Neural-network predictions for possibly hypothetical materials (not simulated directly)

Task: estimate the ML-r2SCAN result for Zr5Ti7O24 [P2].
Answer: predicted slope of E$_{g}$ versus the natural logarithm of volume -1.91 eV

Q: What does ML-r2SCAN give for triclinic ZrTcSO$_{6}$ [P-1, no. 2]?
A: The predicted slope of E$_{g}$ versus the natural logarithm of volume is -0.07 eV.

Q: What does ML-r2SCAN+U give for FeSi2O5 [C2/c]?
A: The predicted slope of E$_{g}$ versus the natural logarithm of volume is 0.97 eV.

Q: What does ML-r2SCAN give for orthorhombic KMg$_{2}$ReN$_{4}$ [Pmn2$_{1}$, no. 31]?
A: The predicted slope of E$_{g}$ versus the natural logarithm of volume is -1.87 eV.

Task: estimate the ML-r2SCAN result for monoclinic CsRbC$_{2}$O$_{4}$ [P2$_{1}$/c, no. 14].
Answer: predicted slope of E$_{g}$ versus the natural logarithm of volume 0.14 eV

Task: estimate the ML-r2SCAN+rVV10 result for monoclinic Zn$_{3}$TeSe$_{2}$ [Cc, no. 9].
Answer: predicted slope of E$_{g}$ versus the natural logarithm of volume -4.38 eV

Task: estimate the ML-r2SCAN result for trigonal NdAlTeO$_{6}$ [P-31c, no. 163] (remark: 4f levels left out).
Answer: predicted slope of E$_{g}$ versus the natural logarithm of volume -6.44 eV

Task: estimate the ML-r2SCAN result for NaCu2AsS4 [I-42m].
Answer: predicted slope of E$_{g}$ versus the natural logarithm of volume -1.83 eV

Task: estimate the ML-r2SCAN+rVV10 result for Co(IO4)2 [R-3].
Answer: predicted slope of E$_{g}$ versus the natural logarithm of volume 1.08 eV

Q: What does ML-r2SCAN give for K2CdZnF6 [P4/mmm]?
A: The predicted slope of E$_{g}$ versus the natural logarithm of volume is -0.62 eV.

Task: estimate the ML-r2SCAN result for tetragonal RbPb [I4$_{1}$/acd, no. 142].
Answer: predicted slope of E$_{g}$ versus the natural logarithm of volume 0.78 eV

Q: What does ML-r2SCAN give for Ca5Ti2N6 [C2/c]?
A: The predicted slope of E$_{g}$ versus the natural logarithm of volume is -1.92 eV.

Task: estimate the ML-r2SCAN+U result for monoclinic Y$_{6}$Zn$_{2}$Ni$_{6}$SbIO$_{19}$ [P2$_{1}$/c, no. 14].
Answer: predicted slope of E$_{g}$ versus the natural logarithm of volume -2.26 eV

Task: estimate the ML-r2SCAN result for Ga4SnSb2Te [I-42m].
Answer: predicted slope of E$_{g}$ versus the natural logarithm of volume -6.74 eV

Task: estimate the ML-r2SCAN result for triclinic C$_{24}$H$_{38}$N$_{2}$O$_{4}$ [P-1, no. 2].
Answer: predicted slope of E$_{g}$ versus the natural logarithm of volume 0.62 eV

Q: What does ML-r2SCAN+rVV10 give for orthorhombic BaLaPO [Pmc2$_{1}$, no. 26]?
A: The predicted slope of E$_{g}$ versus the natural logarithm of volume is 1.00 eV.

Task: estimate the ML-r2SCAN+rVV10 result for rhombohedral CsAcS$_{2}$ [R-3m, no. 166].
Answer: predicted slope of E$_{g}$ versus the natural logarithm of volume 1.87 eV

Task: estimate the ML-r2SCAN+rVV10 result for monoclinic Sr$_{4}$Ca$_{9}$Ag$_{2}$Bi$_{8}$ [C2/m, no. 12].
Answer: predicted slope of E$_{g}$ versus the natural logarithm of volume 0.61 eV

Q: What does ML-r2SCAN+rVV10 give for orthorhombic Sr$_{3}$Te$_{4}$ [Fdd2, no. 43]?
A: The predicted slope of E$_{g}$ versus the natural logarithm of volume is 2.04 eV.

Task: estimate the ML-r2SCAN result for monoclinic Ba$_{2}$Zr$_{5}$N$_{8}$ [Cm, no. 8].
Answer: predicted slope of E$_{g}$ versus the natural logarithm of volume 1.54 eV

Task: estimate the ML-r2SCAN result for cubic CaZn$_{3}$Sn$_{4}$O$_{12}$ [Im-3, no. 204].
Answer: predicted slope of E$_{g}$ versus the natural logarithm of volume -7.89 eV

Task: estimate the ML-r2SCAN result for CaAg2O4 [I41/a].
Answer: predicted slope of E$_{g}$ versus the natural logarithm of volume -1.31 eV

Task: estimate the ML-r2SCAN result for trigonal Ca$_{2}$V$_{2}$SiTeO$_{12}$ [P-3, no. 147].
Answer: predicted slope of E$_{g}$ versus the natural logarithm of volume -1.11 eV

Q: What does ML-r2SCAN+U give for hexagonal CoGeTiO$_{4}$ [P6$_{3}$/mmc, no. 194]?
A: The predicted slope of E$_{g}$ versus the natural logarithm of volume is 2.00 eV.